Estimates for ideal, clean interfaces

{"formula": "cubic TiRu(100)/cubic TaN(100) interface", "xc": "estimated r2SCAN+rVV10", "work of separation [J/m²]": 4.88}
{"formula": "Al(111)/LiF(110) stack", "xc": "estimated r2SCAN+rVV10", "remark": "this method failed a lab check: a work of adhesion's change between two substrates", "work of separation [J/m²]": 0.48}
{"formula": "tetragonal MoO2(001)/orthorhombic Ni3B(001) interface", "xc": "estimated r2SCAN+rVV10", "work of separation [J/m²]": 2.47}
{"formula": "Cmcm Y3Ge4(001) on Fm-3m Au(111)", "xc": "estimated r2SCAN+rVV10", "work of separation [J/m²]": 2.34}
{"formula": "cubic Cu3Au(110)/AuCu3-type TmIn3(110) interface", "xc": "estimated r2SCAN+rVV10", "work of separation [J/m²]": 2.48}
{"formula": "fcc Co(111)/rhombohedral NaBiO3(0001) interface", "xc": "estimated r2SCAN+rVV10", "remark": "this method failed a lab check: work of separation", "work of separation [J/m²]": 3.65}
{"formula": "α-Ti3AlC2(0001)/tetragonal YSi2(103) interface", "xc": "estimated r2SCAN+rVV10", "work of separation [J/m²]": 3.46}
{"formula": "cubic HoTl(111)/anti-ThCr2Si2-type Gd2BiO2(001) interface", "xc": "estimated r2SCAN+rVV10", "work of separation [J/m²]": 2.29}
{"formula": "Fm-3m Pt(100) on Pnma PtGe(011)", "xc": "estimated r2SCAN+rVV10", "work of separation [J/m²]": 3.43}
{"formula": "tetragonal NbP(103)/tetragonal TaP(001) interface", "xc": "estimated r2SCAN+rVV10", "work of separation [J/m²]": 4.26}
{"formula": "trigonal IrGe4(10-10)/trigonal Nd2O2Se(01-11) interface", "xc": "estimated r2SCAN+rVV10", "remark": "this method failed a lab check: work of separation", "work of separation [J/m²]": 0.97}
{"formula": "K(110)/WB(110) stack", "xc": "estimated r2SCAN+rVV10", "remark": "this method has passed no lab check, and failed one on pairs that react", "work of separation [J/m²]": 1.18}
{"formula": "NaCl-type ThGe(100)/tetragonal Pd4Se(001) interface", "xc": "estimated r2SCAN+rVV10", "work of separation [J/m²]": 3.26}
{"formula": "pyrite-type CuS2(110)/cubic MgAl2O4(110) interface", "xc": "estimated r2SCAN+rVV10", "remark": "this method failed a lab check: work of separation", "work of separation [J/m²]": 1.07}
{"formula": "fluorite-type PrH2(110)/trigonal CaCd2As2(0001) interface", "xc": "estimated r2SCAN+rVV10", "remark": "this method failed a lab check: work of separation", "work of separation [J/m²]": 1.15}
{"formula": "tetragonal AlInP2(100) [zincblende (110)]/β-BaCu4S3(011) interface", "xc": "estimated r2SCAN+rVV10", "work of separation [J/m²]": 1.21}
{"formula": "cubic NiAl(111)/tetragonal InBi(001) interface", "xc": "estimated r2SCAN+rVV10", "work of separation [J/m²]": 2.14}
{"formula": "F-43m InP(110) on I-42d AgInS2(101)", "xc": "estimated r2SCAN+rVV10", "work of separation [J/m²]": 0.8}
{"formula": "delafossite PtCoO2(01-12)/tetragonal MnIr(112) interface", "xc": "estimated r2SCAN+rVV10", "work of separation [J/m²]": 2.79}
{"formula": "hexagonal HfB2(10-11)/orthorhombic W2C(101) interface", "xc": "estimated r2SCAN+rVV10", "work of separation [J/m²]": 4.33}
{"formula": "perovskite CaSnO3(100)/cubic Rb2S(110) interface", "xc": "estimated r2SCAN+rVV10", "work of separation [J/m²]": 0.97}
{"formula": "trigonal La2O3(0001)/monoclinic Te2O5(100) interface", "xc": "estimated r2SCAN+rVV10", "work of separation [J/m²]": 1.23}
{"formula": "fcc Pd(100)/orthorhombic CaZrO3(100) interface", "xc": "estimated r2SCAN+rVV10", "remark": "this method failed a lab check: work of separation", "work of separation [J/m²]": 1.59}
{"formula": "P41212 Ti5Si4(101) on Pnma TiB(001)", "xc": "estimated r2SCAN+rVV10", "work of separation [J/m²]": 4.23}